Estimates for ideal, clean interfaces

Compound & Functional & Remark & Work of separation W$_{sep}$ [J m-2] \\
\hline
bcc Na(100) on a tetragonal BaTiO$_3$(110) substrate & ML-estimated r2SCAN+rVV10 & this method failed a lab check: work of separation & 0.8 \\
cubic SrHg(111) on a hexagonal BeO(0001)A substrate & ML-estimated r2SCAN+rVV10 & this method failed a lab check: work of separation & 1.6 \\
rhombohedral Bi(01$\bar{1}$2) on a hexagonal Ni$_3$N(10$\bar{1}$1) substrate & ML-estimated r2SCAN+rVV10 & - & 2.6 \\
tetragonal TiGa$_3$(101) on a monoclinic ScNbO$_4$(010) substrate & ML-estimated r2SCAN+rVV10 & this method failed a lab check: work of separation & 1 \\
orthorhombic NbB(010) on an orthorhombic YSi(010) substrate & ML-estimated r2SCAN+rVV10 & - & 2.7 \\
P-3m1 Ta2C(01-11) on P63/mmc Lu(10-11) & ML-estimated r2SCAN+rVV10 & - & 3.4 \\
α-Al(110) on a rhombohedral KPrO$_2$(0001) substrate & ML-estimated r2SCAN+rVV10 & this method failed a lab check: work of separation & 0.4 \\
tetragonal AlInAs$_2$(100) [zincblende (110)] on a tetragonal SrS$_2$(001) substrate & ML-estimated r2SCAN+rVV10 & - & 1.4 \\